# Neural-network predictions for materials that may not exist (not simulated directly)

- orthorhombic Rb8Sb2S in Immm, orthorhombic: ML-r²SCAN + SOC r2SCAN gap with the coupling 0.78 eV
- cubic francium zirconium iodide (Fr2ZrI6) in Fm-3m, cubic: ML-r²SCAN + SOC r2SCAN gap with the coupling 1.88 eV
- orthorhombic Cs2MoO2Br4 in Ama2, orthorhombic: ML-r²SCAN + SOC r2SCAN gap with the coupling 1.83 eV
- C9H13AgBr2N4S in P63/mcm: ML-r²SCAN + SOC r2SCAN gap with the coupling 2.71 eV
- monoclinic Sc(CrO4)F in C2/c, monoclinic: ML-r²SCAN + SOC r2SCAN gap with the coupling 2.64 eV
- monoclinic Ga3As2S7 in C2/c, monoclinic: ML-r²SCAN + SOC r2SCAN gap with the coupling 1.85 eV
- monoclinic iron scandium platinum oxide (FeScPtO5) in C2/c, monoclinic: ML-r²SCAN + SOC r2SCAN gap with the coupling 1.12 eV
- Sr10LaBi9O30 in P-1: ML-r²SCAN + SOC r2SCAN gap with the coupling 0.59 eV